formula & symmetry & system & functional & remark & result \\
\hline
Te0.56La0.44Ox glass & - & - & ML-r²SCAN with HSE06's shift & a learned potential made the glass; this method failed a lab check & predicted Tauc gap 3.79 eV \\
Sr2ZnWO6 & Fm-3m & (100) surface, from the bulk band edges & ML-HSE06 & - & ionization potential 5.39 eV \\
TiNiInSn & F-43m & - & ML-r2SCAN & - & bulk modulus 115 GPa \\
η′-Cu6Sn5 (001)/orthorhombic Pd7Se4 (010) junction & - & - & ML-r²SCAN+rVV10 & this method failed a lab check & work of separation 2.24 J/m² \\
Gd18Lu6TiMo3O48 & I23 & - & ML-HSE06 & - & predicted band gap 2.54 eV \\
WC-type ZrTe (11-20)/orthorhombic InS (101) junction & - & - & ML-r²SCAN+rVV10 & this method failed a lab check & work of separation 1.39 J/m² \\
C6H8FPS & P21/c & - & ML-r²SCAN+rVV10 & - & mean electron effective mass 3.8 electron masses \\
ZrSiTe/1L GeS junction & - & - & ML-r²SCAN+rVV10 with HSE06 band edges & this method failed a lab check & electron barrier 1.72 eV \\
amorphous Ti77Sr13Ge10 oxide & - & - & ML-r²SCAN with HSE06's shift & a learned potential made the glass; this method failed a lab check & predicted Tauc gap 4.16 eV \\
KRbRaSnTe4 & I-4m2 & - & ML-r²SCAN+rVV10 & - & bulk modulus 19.8 GPa \\
CaMg3TiN4 & Cm & Mg vacancy, in the growth that favours it most & ML-r²SCAN with HSE06 band edges & further charges may be stable & formation energy with Fermi level in mid gap 3.18 eV \\
TaNb15V4Cr5Ru & P4/mmm & - & ML-r2SCAN & - & formation energy 0.02 eV per atom \\
Na0.63Hf0.31La0.06Ox glass & - & - & ML-r2SCAN & a learned potential made the glass & static dielectric constant 12.5 \\
LiHgPS4 & I-4 & - & ML-r2SCAN & without LO-TO splitting & highest zone-center phonon frequency 549 cm⁻¹ \\
Zn0.375Mg0.625Se0.375Te0.625–In0.625Ga0.375P0.5Sb0.5 heterointerface, strained to InP0.5625Sb0.4375 (001) & - & - & ML-HSE06+SOC & this method failed a lab check & hole barrier from the first layer into the second -0.98 eV \\
CaMnAl2O6 & C2/c & - & ML-r²SCAN+U and PBEsol+U & - & electronic permittivity 4.51 \\